- Mo3S8V in R-3m, no. 166: ML-r²SCAN+rVV10 Drude plasma energy ħΩ_p 1.3 eV
- Fe6Pt10W in Cmmm, no. 65: ML-r²SCAN predicted band gap 0.0 eV